Surrogate-model predictions for possibly hypothetical materials (not first-principles results)

At the ML-r2SCAN shifted to the HSE06 gap level, LuGdSrF₈ (P4/n, tetragonal) shows a threshold energy for direct absorption of 1 per micrometer of 9.15 eV.